Surrogate-model predictions for materials that may not exist (not calculations).

Ir3CuSn3Sb2 (P-62m) / ML-r2SCAN meta-GGA / predicted VBM–CBM gap 0.00 eV
K2Ag2ZrS4 (C2/m) / ML-r2SCAN meta-GGA / predicted VBM–CBM gap 0.66 eV
TaV6Pd (R3m) / ML-r2SCAN meta-GGA / predicted VBM–CBM gap 0.00 eV
Ca3(AsO4)2 (Cmce) / ML-r2SCAN meta-GGA / predicted VBM–CBM gap 4.56 eV